# Values estimated by a neural network (not first-principles results)

According to ML-r2SCAN+rVV10, cubic ThSe(100) grown on orthorhombic GeS(100) (remark: this method failed a lab check) has a work of separation of 0.9 J m⁻².